These calculated values have been blurred a little, so none is exact

β-Ga2O3, nearest-neighbour pair of Li on the Ga sublattice and the O monovacancy / approximate HSE06 / E(+1/0) − E_VBM 1.24 eV
sinoite (Si2N2O), hydrogen atom at an interstitial site beside substitutional oxygen on the nitrogen sublattice / approximate HSE06 (remark: the host may rearrange around O_N–H_i(-2)) / 0/-2 charge-state transition energy above the VBM 5.72 eV
monoclinic HfO2, C on O's site next to C on O's site / approximate HSE06 (remark: C_O–C_O(+6) may not be converged; C_O–C_O(+4) has rearranged away from the named sites; a level of C_O–C_O may be missing) / thermodynamic +6/+4 level above the valence band 2.57 eV
cubic BN, nearest-neighbour pair of interstitial H and Mg substituting for B / approximate HSE06 / 0/-2 level, VBM-referenced 4.61 eV
Hf0.5Zr0.5O2 in hafnia's polar orthorhombic form, with Hf and Zr in alternate (001) planes, La on Hf's site next to Si on Hf's site / approximate HSE06 (remark: the host may rearrange around La_Hf–Si_Hf(+1); the host may rearrange around La_Hf–Si_Hf(+2)) / transition level for +2/+1 relative to the VBM 0.4 eV
zinc-blende ZnS, Na on Zn's site next to interstitial H / approximate HSE06 / 0/-2 charge-state transition energy above the VBM 2.25 eV
tetragonal GeO2, vacant germanium site / approximate HSE06 (remark: v_Ge can rearrange into a lower defect) / thermodynamic -2/-3 level above the valence band 2.23 eV
B4 ZnO, F on O's site next to In on Zn's site / approximate HSE06 / thermodynamic +2/0 level above the valence band 2.8 eV
4H-SiC, B occupying one C site and the B_Si substitutional defect on neighbouring sites / approximate HSE06 (remark: at or just beyond a band edge in HSE06) / location of ε(+1/0) above the valence band edge -0.04 eV
diamond cubic Si, complex of Si at an interstitial site and Ge at a site normally held by Si at nearest-neighbour separation / approximate HSE06 / thermodynamic charge transition level (+2/0) from the valence band 0.53 eV
alpha-Al2O3 (R-3c), C atom occupying an O site / approximate HSE06 (remark: C_O(+4) may not be converged) / (+4/+3) level measured from the valence band maximum 1.85 eV
MgO (Fm-3m), Al on Mg's site next to a vacancy of O / approximate HSE06 / +2/+1 thermodynamic level (from VBM) 3.64 eV
alpha-quartz SiO2 (P3221), S on O's site next to Sn on Si's site / approximate HSE06 (remark: the host may rearrange around S_O–Sn_Si(-1)) / 0/-1 level, VBM-referenced 6.06 eV
wurtzite AlN, Y on Al's site next to a vacancy of N / approximate HSE06 / transition level above valence band (+1/0) 3.44 eV
wurtzite GaN, Cd on the Ga site next to Li in place of one Ga atom / approximate HSE06 (remark: the host may rearrange around Cd_Ga–Li_Ga(+1); the host may rearrange around Cd_Ga–Li_Ga(0)) / transition level for +1/0 relative to the VBM 0.05 eV
diamond, substitutional Ge on the C sublattice next to interstitial C / approximate HSE06 / 0/-1 level relative to the VBM 3.42 eV
wurtzite BeO, complex of substitutional F on the O sublattice and a missing Be atom / approximate HSE06 / thermodynamic charge transition level (+1/0) from the valence band 1.05 eV
InGaZnO4 (P2/m), W in place of one In atom beside Sn at an In site, an ordered alloy / approximate HSE06 (remark: Sn_In–W_In(+4) may not be converged) / +4/+3 level relative to the VBM 2 eV
beta-Si3N4 (P63/m), O substituting for N with C occupying one N site as its nearest neighbour / approximate HSE06 / transition level above valence band (+2/+1) 1.08 eV
rhombohedral LaAlO3, nearest-neighbor pair of silicon at an aluminum site and calcium on the lanthanum site / approximate HSE06 / transition level for +1/0 relative to the VBM -0.31 eV
bixbyite In2O3, Sn_In substitutional defect in the first coordination shell of N on the O sublattice / approximate HSE06 (remark: the host may rearrange around N_O–Sn_In(+3)) / +3/+2 ionization level above the VBM 0.77 eV
monoclinic ZrO2, substitutional Hf on the Zr sublattice next to Sc at a Zr site / approximate HSE06 / thermodynamic +2/0 level above the valence band -0.09 eV
bixbyite Y2O3, Ca_Y substitutional defect as a nearest neighbour of Ge occupying one Y site / approximate HSE06 / +2/+1 level, VBM-referenced 1.26 eV
hexagonal La2O3 (P-3m1), substitutional Si on the La sublattice paired with a H_i interstitial / approximate HSE06 / thermodynamic charge transition level (0/-2) from the valence band 4.21 eV